Rough figures, taken from calculations and perturbed at random

Compound; Symmetry; System; Theory; Remark; Result
rocksalt MgO; -; Au_i diffusion, 1- charge state; approximate DFT-r2SCAN; -; ΔE_m for 3D migration 0.99 eV
SnO; P4/nmm; Zn migration by the interstitial mechanism, tetragonal, charge +2; approximate DFT-HSE06; -; migration barrier within the (0 0 1) plane 0.51 eV
β-Si3N4; -; N-vacancy-assisted migration of N-site S, 2+ charge state; approximate DFT-r2SCAN; -; ΔE_m for 3D migration 5.23 eV
α-quartz SiO2; -; O-vacancy-assisted migration of O-site N, 1+ charge state; approximate DFT-r2SCAN; "r2SCAN's barrier changed by -0.33 eV from the smaller supercell to the larger, so it may not be converged in the cell's size; In r2SCAN a form with the empty site further from the guest, or the host further rearranged, lies up to 1.1 eV below the lowest compact form; The r2SCAN search in 72 sites also met a path whose top is at only about 3.4 eV"; ΔE_m for 3D migration 4.22 eV
ZnSe; F-43m; Sb migration by the interstitial mechanism, zinc-blende, charge +3; approximate DFT-r2SCAN; -; ΔE_m for 3D migration 0.23 eV
diamond-cubic Ge; -; Be_i diffusion, 2+ charge state; approximate DFT-r2SCAN; -; ΔE_m for 3D migration 0.12 eV
zincblende CdTe; -; Te-vacancy-assisted migration of Te-site Cl, 1+ charge state; approximate DFT-r2SCAN; The lowest form's or the saddle's largest moves, in the smaller cell and then in HSE06, add up to over 0.8 Å, so HSE06's value is less sure; ΔE_m for 3D migration 1.37 eV
bixbyite In2O3; -; Au_i diffusion, 3+ charge state; approximate DFT-r2SCAN; -; ΔE_m for 3D migration 1.61 eV
cuprite Cu2O; -; W_i diffusion, 2+ charge state; approximate DFT-r2SCAN; "At the lowest form or the saddle a carrier is only weakly bound, and spreads over much of the supercell; The lowest form's or the saddle's largest moves, in the smaller cell and then in HSE06, add up to over 0.8 Å, so HSE06's value is less sure"; ΔE_m for 3D migration 1.21 eV
HfO2; P21/c; W migration by the interstitial mechanism, monoclinic, charge +2; approximate DFT-HSE06; "The program warned of excitonic_instability at the lowest form or on the highest hop, so an electronic state may not be the lowest; At the highest saddle the closed shell isn't the lowest electronic state; If the spin changes on the way, to 2 unpaired electrons, the barrier in r2SCAN could be as low as 2.65 eV; If the spin changes on the way, to 2 unpaired electrons, the barrier in HSE06 could be as low as 2.78 eV"; E_m along [1 0 1] 3.38 eV
GeO2; P42/mnm; Cr migration by the interstitial mechanism, rutile, charge +3, unpaired electrons: 3; approximate DFT-HSE06; -; E_m along [1 0 0] 1.6 eV
orthorhombic YF3; -; O_i diffusion, neutral charge state; approximate DFT-r2SCAN; -; ΔE_m for 3D migration 0.69 eV
GaAs; F-43m; Ru migration by the interstitial mechanism, zinc-blende, charge +2; approximate DFT-r2SCAN; "At the highest saddle the closed shell isn't the lowest electronic state; If the spin changes on the way, to 2 unpaired electrons, the barrier in r2SCAN in the smaller cell could be as low as 1.29 eV; If the spin changes on the way, to 4 unpaired electrons, the barrier in r2SCAN in the smaller cell could be as low as 1.36 eV"; ΔE_m for 3D migration 1.26 eV
Ga2O3; C2/m; La migration by the interstitial mechanism, β-phase, charge +3; approximate DFT-r2SCAN; "r2SCAN's barrier changed by +0.32 eV from the smaller supercell to the larger, so it may not be converged in the cell's size; In r2SCAN a form with the displaced host atom further from the guest, or the host further rearranged, lies up to 0.8 eV below the lowest compact form; The r2SCAN search in 90 sites also met a path whose top is at only about 1.1 eV"; E_m along [0 1 0] 1.82 eV
ZnO; P63mc; N migration by the vacancy mechanism, wurtzite, on O's site, paired with a vacancy of O, charge +1; approximate DFT-HSE06; -; migration barrier within the (0 0 1) plane 1.39 eV
ordered zincblende InGaAs2; -; B_i diffusion, 1+ charge state; approximate DFT-HSE06; -; migration barrier within the (0 0 1) plane 0.98 eV